- crystalline Nb3ZrN4 on amorphous ZrO2: ML-r2SCAN (remark: a learned potential made the glass; this method failed a lab check) effective work function (EWF) 3.58 eV
- Pb(111) on LaAlO3(11−20) (rhombohedral perovskite structure): ML-r2SCAN+rVV10 with HSE06 band edges n-type Schottky barrier height 1.41 eV